* BaCu$_{2}$ThS$_{4}$ in C2/m: ML-DFT-r2SCAN effective mass of holes 1.3 m_e
* Pt(100)/AlAs(100) Schottky contact: ML-r2SCAN+rVV10 with HSE06 band edges (remark: this method failed a lab check) n-type Schottky barrier 1.3 eV
* titanium in P6$_{3}$/mmc, dilute Sn dopant: ML-DFT-r2SCAN heat of solution ΔH$_{sol}$ from the pure element -1.1 eV
* Fe3Pt4Ba in Pmmm, (112) surface: ML-DFT-r2SCAN work function 3.6 eV
* film of Ba$_{3}$Nb$_{2}$O$_{8}$(0001) on LaCuOS(001): ML-r2SCAN+rVV10 (remark: this method failed a lab check) ideal work of separation 1.0 J/m²
* GaN covered by Ho$_{0.6}$Ta$_{0.4}$O$_{1.9}$: ML-r2SCAN with hybrid band edges (remark: a learned potential made the glass; this method failed a lab check; 4f levels left out) barrier height for electrons going from GaN to Ho$_{0.6}$Ta$_{0.4}$O$_{1.9}$ 1.6 eV
* Fm-3m HfB12(100) on I-42m Cu2CdSnTe4(101), fit 3: ML-r2SCAN+rVV10 (remark: this method failed a lab check) ideal work of separation 1.3 J/m²
* CaBa2WO6 in R3: ML-DFT-r2SCAN (remark: without LO-TO splitting) highest optical phonon frequency at Γ 818 1/cm
* BaDyP$_{2}$Se$_{6}$ in P2$_{1}$: ML-DFT-r2SCAN (remark: without LO-TO splitting) highest optical phonon frequency at Γ 493 1/cm
* melt-quenched amorphous Si–Mg–La–K–O (22.9 at.% Si, 9.6 at.% Mg, 3.4 at.% La, 2.3 at.% K and 61.8 at.% O): ML-r2SCAN+rVV10 (remark: a learned potential made the glass) mass per unit volume 3.0 g/cm3
* Th$_{2}$Pd$_{6}$Be in Fm$\bar{3}$m, (210) surface: ML-BEEF-vdW, on RPBE's structures H adsorption energy (BEEF-vdW) -0.4 eV
* Mg$_{2}$Hf$_{3}$O$_{8}$ in P6$_{3}$mc, at 300 K: ML-DFT-r2SCAN isotope-pure lattice thermal conductivity (LTC) 8 W/m-K
* Al0.25Ga0.75As/GaAs0.9375P0.0625 on GaAs(001): ML-HSE06+SOC (remark: this method failed a lab check) barrier height for electrons going from Al$_{0.25}$Ga$_{0.75}$As to GaAs$_{0.9375}$P$_{0.0625}$ -0.1 eV
* RbBr(110)/CuGaS$_{2}$(110) heterostructure, lattice match 2: ML-r2SCAN+rVV10 with HSE06 band edges barrier height for holes going from RbBr to CuGaS$_{2}$ -2.1 eV
* LaNb$_{3}$O$_{9}$ in P2$_{1}$/m, (10$\bar{1}$) surface: ML-DFT-r2SCAN surface energy 0.8 J/m²
* Ca2PdO4 in Pbam, Ce on Ca's site: ML-DFT-HSE06 (remark: further charges may be stable) (+1/0) donor level above the valence band 1.9 eV